crystalline Mo3Pd gate electrode on a-HfSiO4 by ML-r²SCAN (remark: a learned potential made the glass; this method failed a lab check) → effective metal work function 4.4 eV
LaPO4(010) (monazite type) with a Sb(0001) overlayer by ML-r²SCAN+rVV10 with HSE06 band edges → n-SBH 3.9 eV